Surrogate-model predictions

Compound & Symmetry & System & Theory & Remark & Result \\
\hline
c-In2O3 & - & single Sn atom replacing In as a nearest neighbour of Li occupying one In site & estimated HSE06 & - & binding energy of the -1 complex 0.87 eV \\
alpha-quartz SiO2 & P3221 & substitutional zirconium on the silicon sublattice beside barium in place of one silicon atom & estimated HSE06 & shallow levels aren't counted & energy of the -1/-2 transition above the valence band top 3.63 eV \\
diamond cubic Si & Fd-3m & interstitial O next to interstitial vanadium (V, which isn't a vacancy) & estimated HSE06 & - & binding energy (positive if they attract) (between neutral defects) 0.66 eV \\
wurtzite GaN & - & F_N-Re_Ga pair & estimated HSE06 & - & binding energy (attraction positive) for F_N(+2) + Re_Ga(+2) → F_N–Re_Ga(+4) -2.05 eV \\
zinc-blende GaAs & F-43m & C_As-Li_Ga complex & surrogate HSE06 & - & neutral-state association energy 0.26 eV \\
wurtzite ZnO & P63mc & complex of interstitial fluorine and a manganese atom at an interstitial site & surrogate HSE06 & shallow levels aren't counted & +2/+1 level, VBM-referenced 0.83 eV \\
alpha-Al2O3 & R-3c & nearest-neighbour pair of one Y atom in place of a host Al atom and one Be atom in place of a host Al atom & ML-HSE06 & shallow levels aren't counted & ε(0/-1) − E_V 1.42 eV \\
zinc-blende ZnS & - & Mo_Zn-H_i pair & ML-estimated HSE06 & shallow levels aren't counted & transition level below conduction band (+2/+1) 2.5 eV \\
ZrO2 & P21/c & interstitial Ru atom carrying total charge +2, monoclinic & ML-r2SCAN & - & energy barrier for diffusion (excluding formation) 3.6 eV \\
monoclinic HfO2 & P21/c & Fe on Hf's site next to Ta on Hf's site & ML-HSE06 & - & energy released by the reaction Fe_Hf(-1) + Ta_Hf(+1) → Fe_Hf–Ta_Hf(0) 0.29 eV \\
bulk hexagonal BN & - & nearest-neighbor pair of substitutional Mg on the B sublattice and Fe substituting for B & ML-HSE06 & shallow levels aren't counted & E_C − ε(-1/-2) 1.22 eV \\
3C-SiC & - & interstitial vanadium diffusion, net charge +4 & ML-predicted DFT (r2SCAN) & - & migration barrier 2.99 eV \\
rutile SnO2 & - & C atom at an interstitial site in charge state -2 & ML-predicted HSE06 & - & energy barrier for diffusion (excluding formation) 1.62 eV \\
C & Fd-3m & Be on C's site next to Pd on C's site & ML-predicted HSE06 & shallow levels aren't counted & +2/+1 charge-state transition energy above the VBM 0.06 eV \\
zinc-blende InP & - & Be in place of one In atom paired with a Sc_In substitution & surrogate HSE06 & - & reaction energy gain for Be_In(-1) + Sc_In(0) → Be_In–Sc_In(-1) -0.01 eV \\
HfZrO4 & Pc & V_O vacancy beside Ge at a Hf site, an ordered alloy & ML-HSE06 & - & equilibrium binding energy at mid-gap 0.95 eV \\
zircon, ZrSiO4 & - & B_Zr-N_O complex & surrogate HSE06 & - & binding energy (positive if they attract) (B_Zr(-1) + N_O(+2) → B_Zr–N_O(+1)) 2.89 eV \\
beta-Ga2O3 & C2/m & La_Ga-Sr_Ga pair & surrogate HSE06 & shallow levels aren't counted & ε(+1/0) above the valence band maximum 0.71 eV \\
zinc-blende ZnTe & - & C interstitial next to B at a site normally held by Zn & ML-HSE06 & - & binding energy (positive if they attract) (Fermi level at mid-gap) 1.09 eV \\
wurtzite AlN & - & C_i defect paired with Ge occupying one Al site at nearest-neighbour distance & estimated HSE06 & shallow levels aren't counted & +3/+2 charge-state transition energy above the VBM 1.03 eV \\
BAs & - & Hf_B + V_B complex carrying total charge +1, zinc-blende & ML-estimated HSE06 & - & migration barrier 4.02 eV \\
MgO & - & Na_Mg-V_Mg pair [-3], rock-salt & surrogate r2SCAN & - & hopping barrier for long-range diffusion 2.03 eV \\
bulk 2H-MoS2 & - & F at a site normally held by S immediately neighbouring substitutional Ga on the S site & ML-HSE06 & shallow levels aren't counted & (0/-1) level measured from the valence band maximum 1.02 eV \\
HfSiO4 & I41/amd & nearest-neighbour configuration of the Be-on-Hf substitution and the Y_Si substitutional defect & ML-estimated HSE06 & - & pair binding energy at total charge +1 2.53 eV \\